Approximate values from a learned model for possibly hypothetical materials (not simulated directly)

## Tl(0001) in contact with N-ended MoN(11−20)
ML-r2SCAN+rVV10 results
remark: this method failed a lab check
ideal work of separation (W_sep): 0.7 J/m^2

## Cd(0001) in contact with VC(110)
ML-r2SCAN+rVV10 results
remark: this method failed a lab check
ideal work of separation (W_sep): 2.1 J/m^2

## Sb(0001) in contact with NbSi2(11−21)
ML-r2SCAN+rVV10 results
remark: this method failed a lab check
ideal work of separation (W_sep): 1.1 J/m^2

## Pt(001) in contact with ZrN(001)
ML-r2SCAN+rVV10 results
remark: this method failed a lab check
ideal work of separation (W_sep): 4.1 J/m^2